| Crystal | Space group | Theory | Result |
|---|---|---|---|
| Ge1 Lu2 O4 | P2₁/c, no. 14 | ML-r²SCAN+rVV10 | cohesive energy per atom 6.68 eV per atom |
| Na1 Te1 Tl1 | Fm3̄m, no. 225 | ML-r²SCAN+SOC | conduction-band spin-splitting coefficient α 0.0000 eV Å |
| Mg(XeF2)2(SbF6)2 | Pbam | ML-r²SCAN+rVV10 shifted to the HSE06 gap | birefringence (λ = 589 nm) 0.114 |
| Au4 Ca1 Fe3 | P4/mmm, no. 123 | ML-r2SCAN | energy of the lowest-lying plasmon 11.4 eV |
| As1 Ge1 La2 Ni2 | P6̄m2, no. 187 | ML-r2SCAN | Debye temperature 286 K |
| Cu1 P1 Rb1 S3 | P2₁/c, no. 14 | ML-r²SCAN+rVV10 | n-type DOS effective mass 1.92 mₑ |
| Ni1 Rh1 S4 V1 | Imma, no. 74 | ML-r2SCAN | magnetisation μ_0M 0.105 T |
| cubic ZnS(100) grown on cuprite Cu₂O(111) | - | ML-r²SCAN+rVV10 with HSE06 band edges | CBO (ZnS relative to Cu₂O) 0.50 eV |